Note: every value here is a machine-learned estimate of the named method's result; none was calculated or measured. Some random noise has been added.

Using ML-predicted DFT-HSE06, we find that the pair binding energy (neutral defects, isolated defects minus complex) for a vacancy of O next to H on O's site in HfZrO4 (Pc, an ordered alloy) is 2.0 eV.
Estimated complex binding energy for neutral pair from neutral constituents (positive if bound) for O_i–V_O in beta-gallium oxide (ML-predicted DFT-HSE06): 6.0 eV.
With the ML-predicted DFT-HSE06 functional, the binding energy (positive if they attract) (between neutral defects) for a vacant N site neighboring interstitial N in wurtzite aluminum nitride works out to 8.7 eV.
Density functional theory with ML-predicted DFT-HSE06 puts the pair binding energy (energy released on pairing) for neutral pair from neutral constituents for the tellurium–gold complex (Te$_{\mathrm{As}}$–Au$_{\mathrm{i}}$) in CuAu-type In$_{0.5}$Ga$_{0.5}$As (an ordered alloy) at 0.06 eV.
Note that the ML-predicted DFT-HSE06 binding energy (positive if they attract) (between neutral defects) for the Br<sub>O</sub>–Y<sub>Zr</sub> pair in zirconium silicate (I4<sub>1</sub>/amd) is 5.2 eV.
According to ML-predicted DFT-HSE06, the binding energy E_b (isolated defects minus complex) for neutral pair from neutral constituents for niobium in an interstitial position complexed with zinc in an interstitial position in alpha-Al₂O₃ equals -0.2 eV.
The ML-predicted DFT-HSE06 data give the binding energy of the complex (energy cost of separating the pair) for neutral defects for the As–Mo complex (As_{Se}–Mo_{i}) in zinc-blende ZnSe as 2.8 eV.
The predicted association energy (neutral defects, positive = bound) for the complex formed by H at the O position and In at the Ge position in quartz-type GeO2, using ML-predicted DFT-HSE06, is 2.3 eV.
